{"formula": "V8AlN9", "sg": "P6_3/mmc", "xc": "ML-r2SCAN", "estimated bandgap energy [eV]": 0.0}